(001) Pd8Zn2P surface in P-1 by ML-r²SCAN -> γ_surf 1.38 J m⁻²
(100) Li12La9Zr8Al2Ge26 surface in Immm by ML-r²SCAN -> γ_surf 1.06 J m⁻²
(103) LaPt2GaGe surface in P4/nmm by ML-r²SCAN -> γ_surf 1.16 J m⁻²
MnNi2Sn2 in P-3m1, (11-20) surface by ML-r²SCAN -> γ_surf 1.13 J m⁻²
(20-1) Ca4Hf2Sc2O11 surface in C2 by ML-r²SCAN -> γ_surf 1.19 J m⁻²
Mg24Ca11GaO36 in Pm, (11-1) surface by ML-r²SCAN -> γ_surf 1.02 J m⁻²
Mg3MoN4 in Pmn21, (010) surface by ML-r²SCAN -> γ_surf 1.24 J m⁻²
(113) LaNiB3O7 surface in Cmme by ML-r²SCAN -> γ_surf 1.16 J m⁻²